| compound | functional | remark | predicted optical gap E_opt from Tauc extrapolation [eV] |
|---|---|---|---|
| amorphous Te18Si10Zr5.3O66.7 | ML-r2SCAN with HSE06's shift | a learned potential made the glass; this method failed a lab check | 3.85 |